We used a machine-learned model to estimate what the named method would give for every value below; these are not calculations or measurements. Some random noise has been added.

Note that the surrogate r2SCAN energy of segregation (dopant at the optimal interface site minus dopant in the semiconductor) for the Cu interstitial at the interface of EuSi2 on Si(110) (remark: an idealized interface) is -1.7 eV.
Surrogate r2SCAN predicts the segregation energy (best interface site versus semiconductor bulk, negative values favour pile-up) for a single Ru interstitial at the interface between Mo8P5 and Si(111) (remark: an idealized interface) to be -1.74 eV.
The surrogate r2SCAN value of the segregation energy (negative when the best interface site is more stable than a site inside the semiconductor) for a single Na interstitial located at the Si(110)/V3Ge (relaxed from COD 1538974) boundary (remark: an idealized interface) is -0.6 eV.
At the surrogate r2SCAN level, the dopant segregation energy (positive if the dopant prefers the semiconductor interior to every interface site) for amorphous La0.6Al0.4O1.5 on Ge(001) with In on a host lattice site at the interface (remark: an idealized interface; a learned potential made the glass) is -0.35 eV.
For the segregation energy (best interface site versus semiconductor bulk, negative values favour pile-up) for Se substituting for Si in the interfacial region of Ir/Si(110) (remark: an idealized interface), the surrogate r2SCAN value is -2.4 eV.
The entry for one Ta atom in an interstitial position located at the Si(110)/NbB2 boundary (remark: an idealized interface) records the surrogate r2SCAN best-site segregation energy (interface minus semiconductor interior) as -2.27 eV.
We report the surrogate r2SCAN best-site segregation energy for S at an interstitial site at an interface site in the YGe/Si(001) stack (remark: an idealized interface) as about -3.5 eV.
